Estimated by a model fitted to DFT

estimated r²SCAN+rVV10 predicts that Pnma CoB(001) on Pm-3n Mo3Ge(100) has a W_sep of 4.92 J m-2.

estimated r²SCAN+rVV10 predicts that I4/mmm Bi2O2Te(101) on Fm-3m LiBr(100) has a W_sep of 0.32 J m-2.

estimated r²SCAN+rVV10 predicts that cubic ZrRu (110)/orthorhombic Nd2S3 (101) (remark: this method failed a lab check: work of separation) has a W_sep of 1.77 J m-2.

estimated r²SCAN+rVV10 gives tetragonal Ti5Se4 (110)/antifluorite K2S (111) (remark: this method failed a lab check: work of separation) a W_sep of 0.39 J m-2.

estimated r²SCAN+rVV10 gives hexagonal Mg (0001)/rhombohedral TlBiS2 (01-12) (remark: this method failed a lab check: work of separation) a W_sep of 0.98 J m-2.

estimated r²SCAN+rVV10 gives Pm-3m BaNbO3(111) on P6/mmm YB2(10-11) a W_sep of 3.21 J m-2.

estimated r²SCAN+rVV10 gives B2 ThTe (110)/CrB-type TaB (001) a W_sep of 2.52 J m-2.

estimated r²SCAN+rVV10 gives a V (110) coating on cubic perovskite-structured KTaO3 (110) (remark: this method failed a lab check: a work of adhesion's change between two substrates) a W_sep of 2.29 J m-2.

estimated r²SCAN+rVV10 predicts that a Ce (111) coating on WC-ended ζ-Fe2N-structured W2C (110) (remark: this method has passed no lab check, and failed one on pairs that react) has a W_sep of 4.27 J m-2.

estimated r²SCAN+rVV10 gives hexagonal Pm (0001)/t-HfO2 (101) (remark: this method failed a lab check: work of separation) a W_sep of 1.9 J m-2.

estimated r²SCAN+rVV10 predicts that cubic HfRu (100)/orthorhombic Pd3Te2 (110) has a W_sep of 4.17 J m-2.

estimated r²SCAN+rVV10 predicts that tetragonal TiAl (101)/orthorhombic ZrPtGe (101) has a W_sep of 3.39 J m-2.

estimated r²SCAN+rVV10 gives hexagonal NbN (10-10)/A15 W (111) a W_sep of 4.09 J m-2.

estimated r²SCAN+rVV10 predicts that orthorhombic WTe2 (001)/rhombohedral CaGa2As2 (10-14) (remark: this method failed a lab check: work of separation) has a W_sep of 0.41 J m-2.

estimated r²SCAN+rVV10 predicts that P213 PdGa(110) on I4/mmm Na2HgO2(110) (remark: this method failed a lab check: work of separation) has a W_sep of 1.08 J m-2.

estimated r²SCAN+rVV10 predicts that bcc Cs (100)/cubic InP (110) (remark: this method failed a lab check: work of separation) has a W_sep of 0.86 J m-2.

estimated r²SCAN+rVV10 predicts that P4/nmm LaOBr(001) on F-43m CdSe(110) has a W_sep of 0.31 J m-2.

estimated r²SCAN+rVV10 gives CrB-type NiB (010)/cubic BaSe (100) (remark: this method failed a lab check: work of separation) a W_sep of 0.81 J m-2.

estimated r²SCAN+rVV10 gives face-centered cubic Pd (111)/trigonal GeO2 (10-10) (remark: this method failed a lab check: work of separation) a W_sep of 2.5 J m-2.

estimated r²SCAN+rVV10 predicts that cubic SrHg (100)/MgCu2-type NdPt2 (111) has a W_sep of 2.25 J m-2.

estimated r²SCAN+rVV10 predicts that orthorhombic Cu2SnTe3 (101)/monoclinic NbSb2 (10-1) has a W_sep of 0.76 J m-2.

estimated r²SCAN+rVV10 gives tetragonal Hf2Si (101)/cubic C (110) (remark: this method failed a lab check: work of separation) a W_sep of 4.48 J m-2.

estimated r²SCAN+rVV10 gives trigonal Te (10-10)/NaCl-type LiI (100) a W_sep of 0.21 J m-2.

estimated r²SCAN+rVV10 predicts that Pm-3m CoGa(110) on I4/mcm Mo5Si3(110) has a W_sep of 3.66 J m-2.